Estimates for ideal, clean interfaces

Within ML-estimated r²SCAN+rVV10, the NbGe2(0001) [P6_222]/InF3(01-12) [R-3c] interface (remark: this method failed a lab check: work of separation) is found to have a work of separation of 1.38 J/m².

Within ML-estimated r²SCAN+rVV10, a Li(110) coating on CaWO4(112) (remark: this method failed a lab check: a work of adhesion's change between two substrates) is found to have a work of separation of 1.14 J/m².

the LaZn5(11-21) [P6/mmm]/BAs(100) [F-43m] interface was studied in ML-estimated r²SCAN+rVV10 (remark: this method failed a lab check: work of separation), where its work of separation equals 2.19 J/m².

a Ca(001) coating on polar orthorhombic hafnia-structured ZrO2(110) was studied in ML-estimated r²SCAN+rVV10 (remark: this method failed a lab check: a work of adhesion's change between two substrates), where its work of separation equals 1.67 J/m².

Within ML-estimated r²SCAN+rVV10, the TiO2(110) [P4_2/mnm]/Ta2O5(100) [C2/c] interface is found to have a work of separation of 0.99 J/m².

Within ML-estimated r²SCAN+rVV10, R-3 Mo3Te4(10-11) on Fm-3m Rb2PtCl6(100) (remark: this method failed a lab check: work of separation) is found to have a work of separation of 0.4 J/m².

Within ML-estimated r²SCAN+rVV10, the CaMoO4(101) [I4_1/a]/CuInO2(11-20) [R-3m] interface is found to have a work of separation of 1.01 J/m².

the Ir3Si4(100) [Pnma]/AlInP2(001) [P-4m2] [zincblende (100)] interface was studied in ML-estimated r²SCAN+rVV10 (remark: this method failed a lab check: work of separation), where its work of separation equals 2 J/m².

the Al(110) [Fm-3m]/Ti5Se4(110) [I4/m] interface was studied in ML-estimated r²SCAN+rVV10, where its work of separation equals 0.92 J/m².

Pnma CaTiO3(001) on Fm-3m Rb2Se(110) was studied in ML-estimated r²SCAN+rVV10, where its work of separation equals 0.79 J/m².

Within ML-estimated r²SCAN+rVV10, the V3Sb(110) [Pm-3n]/KI(100) [Fm-3m] interface (remark: this method failed a lab check: work of separation) is found to have a work of separation of 0.68 J/m².

F-43m ZnTe(110) on Fm-3m CsH(110) was studied in ML-estimated r²SCAN+rVV10, where its work of separation equals 1.01 J/m².

Within ML-estimated r²SCAN+rVV10, P63/mmc NbSe2(0001) on Pmmm KAuO2(011) (remark: this method failed a lab check: work of separation) is found to have a work of separation of 0.42 J/m².

Cmcm Hf3AlN(010) on Pm-3m RbCaF3(110) was studied in ML-estimated r²SCAN+rVV10 (remark: this method failed a lab check: work of separation), where its work of separation equals 1.1 J/m².

Within ML-estimated r²SCAN+rVV10, the Be(0001) [P6_3/mmc]/CdS(100) [F-43m] interface (remark: this method failed a lab check: work of separation) is found to have a work of separation of 1.6 J/m².

Within ML-estimated r²SCAN+rVV10, Pnma Pt3Ge2(101) on P-6m2 WC(10-11) is found to have a work of separation of 3.24 J/m².